These calculated values have been blurred a little, so none is exact.

According to approximate r²SCAN, the lowest energy found at a separation of 3.85 Å relative to the nearest-neighbor pair (charge state +3) for a substitutional tellurium atom neighboring a substitutional antimony atom in Si equals -0.42 eV.
Our approximate r²SCAN estimate of the lowest energy found at a separation of 4.48 Å relative to the nearest-neighbor pair (charge state -4) for a magnesium dopant on a hafnium site neighboring a carbon dopant on an oxygen site in ordered Hf₀.₅Zr₀.₅O₂ (Pc, an ordered alloy) is about -0.84 eV.
The value we adopt for the approximate r²SCAN lowest energy found at a separation of 3.64 Å relative to the nearest-neighbor pair (charge state -1) of a hafnium dopant on a gallium site neighboring a carbon dopant on an oxygen site in monoclinic Ga₂O₃ is about -0.30 eV.
Note that the approximate r²SCAN lowest energy found at a separation of 4.34 Å relative to the nearest-neighbor pair (charge state +1) for an oxygen vacancy neighboring a nitrogen dopant on an oxygen site in α-Al₂O₃ (R-3c) is 0.65 eV.
For Ca on La's site next to Ca on La's site in rhombohedral LaAlO3 (R-3c), the lowest energy found at a separation of 5.37 Å relative to the nearest-neighbor pair (charge state -2) at the approximate r²SCAN level of theory is about -0.19 eV.
Evaluating the lowest energy found at a separation of 5.01 Å relative to the nearest-neighbor pair (charge state -2) for a gallium vacancy neighboring a tellurium dopant on an arsenic site in CuAu-I ordered In₀.₅Ga₀.₅As (an ordered alloy) with approximate r²SCAN gives 0.6 eV.
This section concerns an oxygen dopant on a carbon site neighboring a boron dopant on a silicon site in 4H-SiC, whose lowest energy found at a separation of 3.61 Å relative to the nearest-neighbor pair (charge state +1) in approximate r²SCAN is about 1.54 eV.
Evaluating the lowest energy found at a separation of 5.67 Å relative to the nearest-neighbor pair (charge state -2) for a zinc dopant on a gallium site neighboring a magnesium dopant on a gallium site in GaAs with approximate r²SCAN gives -0.12 eV.
